Calculated results with some random noise added

Formula  Space group  Case  Functional  Remark  Result
wurtzite gallium(III) nitride  -  nearest-neighbor As_N–As_N pair  approximate HSE06  -  pair binding energy (neutral pair from neutral constituents, positive means attraction) -0.06 eV
monoclinic hafnia  #14  nearest-neighbor V_O–S_O pair  approximate HSE06  S_O–v_O(+6) is lower with its parts further apart; S_O–v_O(+6) has rearranged away from the named sites; S_O–v_O(+6) may not be converged; the host may rearrange around S_O–v_O(+6); a level of S_O–v_O may be missing  (+6/+4) level's depth below the conduction band minimum 5.16 eV
zinc-blende GaP  F-43m  N on P's site next to interstitial H  approximate HSE06  -  pair binding energy ((N_P-H_i)^{-1} from N_P^{0} + H_i^{-1}, positive means attraction) 0.11 eV
cubic scandia  #206  nearest-neighbor V_Sc–V_O pair  approximate HSE06  -  (-2/-3) level relative to the valence band maximum 5.48 eV
quartz (silicon dioxide)  #154  nearest-neighbor V_Si–As_Si pair  approximate HSE06  -  pair binding energy ((As_Si-V_Si)^{0} from As_Si^{+1} + V_Si^{-1}, positive means attraction) 3.13 eV
ZrSiO4  I41/amd  Sb migration by the interstitial mechanism, zircon-type, charge -1  approximate r2SCAN  -  migration barrier along [0 0 1] 0.01 eV
4H-silicon carbide  -  nearest-neighbor Be_Si–Al_Si pair  approximate HSE06  -  pair binding energy (p-type limit, EF = Ev, positive means attraction) 0.25 eV
zinc blende gallium(III) arsenide  -  vacancy-assisted diffusion of substitutional Al on Ga sites, 3- charge state  approximate r2SCAN  -  3D migration barrier 1.79 eV
ordered Hf0.5Zr0.5O2  #7  nearest-neighbor Si_Hf–N_O pair, an ordered alloy  approximate HSE06  -  pair binding energy ((N_O-Si_Hf)^{+2} from N_O^{+2} + Si_Hf^{0}, positive means attraction) 1.24 eV
carbon  #227  nearest-neighbor Mg_C–As_C pair  approximate HSE06  -  pair binding energy ((As_C-Mg_C)^{-1} from As_C^{+1} + Mg_C^{-2}, positive means attraction) 1.71 eV
2H-molybdenum disulphide  -  nearest-neighbor V_Mo–V_Mo pair  approximate HSE06  v_Mo–v_Mo can rearrange into a lower defect  pair binding energy ((V_Mo-V_Mo)^{0} from V_Mo^{0} + V_Mo^{0}, positive means attraction) 2.8 eV
α-aluminum oxide  #167  nearest-neighbor Mg_Al–Ca_Al pair  approximate HSE06  -  (-1/-2) level relative to the valence band maximum 2.22 eV
cubic yttria  -  nearest-neighbor Si_Y–Ge_Y pair  approximate HSE06  -  pair binding energy ((Ge_Y-Si_Y)^{0} from Ge_Y^{-1} + Si_Y^{+1}, positive means attraction) 1.26 eV
baddeleyite (zirconium dioxide)  -  nearest-neighbor V_O–Sc_Zr pair  approximate HSE06  -  pair binding energy ((Sc_Zr-V_O)^{+1} from Sc_Zr^{-1} + V_O^{+2}, positive means attraction) 0.68 eV
rutile stannic oxide  -  vacancy-assisted diffusion of substitutional Ta on Sn sites, 3- charge state  approximate r2SCAN  -  migration barrier along [0 0 1] 3.23 eV
cuprite copper(I) oxide  -  nearest-neighbor H_i–Cl_O pair  approximate HSE06  -  (-1/-2) level relative to the valence band maximum 2.22 eV
cubic zinc sulphide  -  nearest-neighbor H_i–V_S pair  approximate HSE06  -  pair binding energy (EF = Ev + Eg/2, positive means attraction) 2.09 eV
zinc blende ZnSe  -  nearest-neighbor V_Se–V_Se pair  approximate HSE06  -  pair binding energy (neutral pair from neutral constituents, positive means attraction) 0.03 eV
IGZO  #10  nearest-neighbor Al_Ga–Al_Ga pair, an ordered alloy  approximate HSE06  -  pair binding energy (p-type limit, EF = Ev, positive means attraction) -0.27 eV
diamond cubic silicon  -  nearest-neighbor Na_i–Pt_Si pair  approximate HSE06  -  (0/-1) level relative to the valence band maximum 1.44 eV
rhombohedral yttrium oxyfluoride  -  Sb_i migration, 1- charge state  approximate r2SCAN  In r2SCAN the search met a form with two or more host atoms on other elements' sites, 1.8 eV under the path's top  migration energy in the (0 0 1) plane 1.52 eV
beta-gallium(III) oxide  #12  nearest-neighbor C_O–Al_Ga pair  approximate HSE06  -  pair binding energy ((Al_Ga-C_O)^{0} from Al_Ga^{0} + C_O^{0}, positive means attraction) -0.47 eV
tungstenite (tungsten disulphide)  #194  nearest-neighbor V_S–O_S pair  approximate HSE06  -  pair binding energy (EF = Ev + Eg/2, positive means attraction) 0.05 eV
quartz-type germania  -  nearest-neighbor V_O–V_O pair  approximate HSE06  v_O–v_O(+4) may not be converged  pair binding energy ((V_O-V_O)^{+4} from V_O^{+2} + V_O^{+2}, positive means attraction) 0.17 eV